Estimated by a model fitted to DFT

alpha-quartz silica (P3$_{2}$21), Lu substitutional on Si adjacent to a C substitutional on Si | ML-HSE06 (remark: shallow levels aren't counted) | charge-state transition level (0/-) referenced to the VBM 2.32 eV